A (11-20)-oriented surface of YAgZnP2 (space group P3m1) was studied in ML-DFT-r2SCAN, where its direction-averaged surface stress (tensile positive) equals 0.59 N/m.